Approximate values from a learned model for possibly hypothetical materials (not calculations):

ML-r²SCAN+rVV10 gives melt-quenched amorphous 66.7SnO2-23.5Ga2O3-9.9ZnO (mol%) (remark: a learned potential made the glass) a formation energy E_f of -1.82 eV/atom.

ML-r²SCAN+D3 predicts that melt-quenched amorphous Ge39Si13Ga6S42 (remark: a learned potential made the glass) has an estimated bandgap without tail states of 1.54 eV.